Estimates, from a fitted model

For each compound: ML-estimated optical refractive index; ML-estimated melting temperature [K]
TaLuZn₂O₆, 2.06, 1925
Li3CrS3, 2.35, 1320
H₂Se, 1.84, 298
Ba2MgAs2(H2O5)2, 1.70, 1081
Be₃Mo₃PtO₁₄, 2.02, 1273
CoH4I3N, 2.08, 541
tetragonal CaEu₂Ge₂S₆O (P4̄2₁m), 2.24, 1339
Sr0.5Ba0.5Nb2O6, 2.22, 1836
K₆ZrH₁₂W₃O₂₀, 1.65, 783
Tl₂SrS₂O₁₄H₁₂, 1.60, 588
GeO5Sn5, 2.75, 1025
Lu₃Al₄.₂₅Fe₀.₇₅O₁₂, 1.93, 2038
Al2SiS5, 2.27, 1272
TlCr₂ReWO₁₀, 2.33, 1359
K₂HoNWO₈, 1.74, 1097
KSmTe₂S₆, 2.59, 892
LaAlS₃, 2.65, 1550
NaFePHO5, 1.80, 1045
PIO, 2.14, 509
triclinic CuO₁₂Si₄Sm₂ (P1̄), 1.71, 1715
orthorhombic NaAs₄BrS₆ (Pnma), 2.72, 675
BaGeS₃, 2.19, 1245
Hf₀.₉₆Re₀.₀₄Br₂.₈₇, 1.24, 914
Mn0.1972Mg0.7888P0.755Sb0.259, 3.03, 1254